Estimated by a model fitted to DFT

compound & theory & work of separation [J/m²] \\
\hline
hexagonal Pd$_2$Si(0001) on a tetragonal VNi$_3$(101) substrate & estimated r²SCAN+rVV10 & 4.25 \\
cubic SrHg(100) on an orthorhombic WP$_2$(021) substrate & estimated r²SCAN+rVV10 & 2.43 \\